# Values estimated by a neural network for known or invented materials

With ML-r2SCANh, we obtain for tetragonal As₁₆Ga₇NiSn₈ (space group I-4) an estimated energy band gap of 0.07 eV.

Calculations on Ga3Ti on amorphous HfO2 with ML-DFT-r2SCAN (remark: a learned potential made the glass) yield a work of separation with slabs frozen at the interface geometry of 1.18 J/m2.

With an ML model of a dielectric-dependent hybrid + SOC, we obtain for a PbTiO₃/LaAlO₃ heterostructure on SrTiO₃(001) (remark: this method failed a lab check) a ΔEc (second layer relative to the first layer) of 1.91 eV.

Calculations on K13Cd4Sb3P4 (space group P-3m1) with ML-r2SCANh yield an enthalpy of formation of -0.54 eV/atom.

With ML-r2SCAN+rVV10, we obtain for amorphous germanium-antimony-tellurium (35 at.% Ge, 25 at.% Sb and 40 at.% Te) (remark: a learned potential made the glass) an energy of formation from the elements of 0.08 eV/atom.

With ML-DFT-r2SCAN, we obtain for the (0001) surface of LaNiO3 (space group P63/mmc) a surface energy of 1.36 J/m2.

Calculations on the Nb₂CS₂–ML TiS₃ interface with ML-r2SCAN+rVV10 with HSE06 band edges (remark: this method failed a lab check) yield an electron Schottky barrier of 0.84 eV.

Calculations on the W(111)–ML TiS₃ interface with ML-r2SCAN+rVV10 yield an unrelaxed interfacial cleavage energy of 5.54 J/m2.